Neural-network predictions for possibly hypothetical materials (not simulated directly)

ML-r2SCAN+rVV10 with HSE06 band edges run on P63/mmc Ti2AlN(0001) on P-3m1 La2O2Se(01-11) (remark: this method failed a lab check) finished: n-SBH = 0.48 eV
ML-r2SCAN+rVV10 run on In3SCl7 (P3m1) finished: electron effective mass m* = 0.47 m_0
ML-r2SCAN+rVV10 with HSE06 band edges run on P3221 SiO2(10-10) on Fd-3m MgSc2S4(110) finished: VBM of SiO2 relative to MgSc2S4 = -2.77 eV
ML-r2SCAN+rVV10 with HSE06 band edges run on orthorhombic Ba3P4(100) covered by rhombohedral RbNdS2(10-14) (remark: 4f levels left out) finished: VBM of RbNdS2 relative to Ba3P4 = -1.52 eV
ML-r2SCAN run on SiO2/HfO2 (amorphous, dipole layer: Tm oxide) (remark: a learned potential made the glass; this method failed a lab check; the HfO2 is largely crystalline) finished: threshold voltage shift = -0.244 V
ML-r2SCAN+rVV10 run on InNbMoO7 (P21/m) finished: predicted E_gap = 2.56 eV
ML-HSE06 + spin-orbit coupling run on Si1−xGex (x = 0.90625)/AlAs1−xSbx (x = 0.5) grown on AlP(110) (remark: this method failed a lab check) finished: VBM of Si0.09375Ge0.90625 relative to AlAs0.5Sb0.5 = 0.42 eV
ML-r2SCAN run on Sc3NiAl3Ga2 (P-62m) finished: shear modulus = 81 GPa